Surrogate-model predictions

ML-estimated r2SCAN+rVV10 predicts that NdMg<sub>2</sub>(110) (Fd-3m) deposited on FeSi(110) (P2<sub>1</sub>3) (remark: this method failed a lab check: work of separation) has an ideal work of separation (W<sub>sep</sub>) of 3.01 J/m2.
ML-estimated r2SCAN+rVV10 gives the interface between Y(0001) and anti-CdI2-type Nb<sub>2</sub>C(0001) (remark: this method has passed no lab check, and failed one on pairs that react) a separation work of 3.43 J/m2.